# Learned estimates of DFT results

compound & symmetry & functional & electron density of states mass [m_e] \\
\hline
Hg2InAlI4 & Cm & ML-r2SCAN+rVV10 & 0.88 \\
AgKNa$_2$O$_2$ & Pnnm & ML-r2SCAN+rVV10 & 1.07 \\
Sn$_2$PdBa$_4$O$_{10}$ & Cmce & ML-r²SCAN & 6.5 \\
Ba$_2$GeSe$_5$ & Cm & ML-r2SCAN+rVV10 & 1.49 \\
Ac$_2$LaCs$_3$Te$_6$ & C2/m & ML-r2SCAN+rVV10 & 1.13 \\
H$_{20}$C$_{17}$N$_6$O$_9$ & P3 & ML-r2SCAN+rVV10 & 12.2 \\
Sr$_2$SiS$_4$ & Ama2 & ML-r2SCAN+rVV10 & 0.81 \\
VSrCsS$_4$ & I$\bar{4}$2m & ML-r2SCAN+rVV10 & 1.87 \\
TiAlCa$_2$Ge$_2$O$_9$F & P$\bar{1}$ & ML-r²SCAN & 5.6 \\
SnNiCu$_2$O$_4$ & P2/m & ML-r2SCAN+U & 0.44 \\
Sm$_2$O$_5$Te & Cmcm & ML-r²SCAN & 2.45 \\
Lu$_3$SBr$_7$ & P3m1 & ML-r2SCAN+rVV10 & 1.93 \\
C24H24FeTa6O2Se2 & P-1 & ML-r2SCAN+rVV10 & 6.5 \\
Cr$_2$Rb$_3$Cl$_9$ & P6$_3$/mmc & ML-r2SCAN+U+rVV10 & 6.1 \\
Gd$_2$CsF$_7$ & Cmmm & ML-r²SCAN & 26.0 \\
Zn$_2$TlLiS$_4$ & I$\bar{4}$2m & ML-r²SCAN & 0.234 \\
P$_{14}$H$_{16}$O$_4$Se & C2/c & ML-r2SCAN+rVV10 & 3.3 \\
Y2MoGeO8 & I-4 & ML-r²SCAN & 5.4 \\
Sr$_3$NBr$_3$ & C2/m & ML-r2SCAN+rVV10 & 0.48 \\
rubidium oxide & R$\bar{3}$m & ML-r2SCAN+rVV10 & 0.35 \\
N$_{28}$H$_{36}$S$_2$ & P$\bar{1}$ & ML-r2SCAN+rVV10 & 2.49 \\
Ag$_9$Pa$_4$Sc$_3$Rb$_{12}$S$_{32}$ & P$\bar{1}$ & ML-r2SCAN+rVV10 & 10.7 \\
C4H5N3S & P21/c & ML-r2SCAN+rVV10 & 5.7 \\
SrInO(BO3) & Pbam & ML-r²SCAN & 0.45 \\
Rb2SrTa2O7 & I4/mmm & ML-r²SCAN & 1.21 \\
Fr2Ta2O3F6 & Pnma & ML-r²SCAN & 6.2 \\
zinc diphosphide & P2$_1$/m & ML-r²SCAN & 0.77 \\
SnTiSr$_2$O$_6$ & C2/m & ML-r²SCAN & 2.13 \\
PtSr$_4$O$_6$ & R$\bar{3}$c & ML-r²SCAN & 8.2 \\
SnPaBr$_6$ & P$\bar{3}$1c & ML-r2SCAN+rVV10 & 9.9 \\
Tm$_7$Cr$_3$O$_{13}$Br & P2$_1$ & ML-r2SCAN+U & 7.3 \\
C$_7$H$_6$NiN$_5$ & P2$_1$ & ML-r2SCAN+rVV10 & 10.3 \\